Zr4Ge3P5 in P3m1 was studied in ML-r²SCAN, where its B_0 equals 113 GPa.

AlAg2LaS4 in I222, #23 was studied in ML-r²SCAN, where its r2SCAN-calculated ε_inf equals 7.0.

The Al_Zn defect in ZnGeAsP in Cc, #9 (in the growth limit that most favours this defect) was studied in ML-r2SCAN with HSE06 band edges (remark: further charges may be stable), where its formation energy with the Fermi level at midgap equals 0.6 eV.

A (2 1 1)-oriented surface of V13Ge3 in Fm-3, #202 was studied in ML-r²SCAN, where its E_vac − E_F equals 4.0 eV.

A (1 1 0)-oriented surface of Sr2GeH6 in Fm-3m, #225 (from the bulk band edges) was studied in ML-r²SCAN, where its ionization potential (IP) equals 4.1 eV.

Li2BaAs2P8 in Cm, #8 was studied in ML-r2SCAN+rVV10 and HSE06, where its total (electronic + ionic) dielectric constant equals 11.

Within ML-r²SCAN, a (1 1 0)-oriented surface of lead pyrotantalate in Fd-3m, #227 (from the bulk band edges) is found to have an ionization potential (IP) of 5.0 eV.

PtNi2V in I4/mmm, #139 was studied in ML-r²SCAN, where its B_0 equals 241 GPa.

Sn2Na2Te3 in R-3m, #166 was studied in ML-r²SCAN, where its optical permittivity ε_opt equals 14.

WSb2O7 in Pa-3, #205 was studied in ML-HSE, where its optical permittivity ε_opt equals 4.5.

amorphous Al74La26 oxynitride with 23% N was studied in ML-r2SCAN with HSE06's shift (remark: a learned potential made the glass; this method failed a lab check), where its predicted Tauc gap equals 4.6 eV.

Within ML-r2SCAN+rVV10, a (1 0 0)-oriented surface of Al2InPd5 in Pbam, #55 is found to have an E_vac − E_F of 4.5 eV.

Within ML-HSE, a (2 0 -1)-oriented surface of ZnCu2GeO4 in C2/m, #12 (from the bulk band edges) is found to have an ionization potential (IP) of 5.8 eV.

CuY6S4 in Cmcm, #63 was studied in ML-r²SCAN, where its E_f equals -1.7 eV per atom.

the Pb(111)/AlF3(11−20) interface was studied in ML-r2SCAN+rVV10 (remark: this method failed a lab check), where its separation work equals 0.2 J/m².

amorphous 75GeO2·20.8SiO2·4.2Bi2O3 was studied in ML-r2SCAN+rVV10 (remark: a learned potential made the glass), where its mass density ρ_m equals 3.7 g cm⁻³.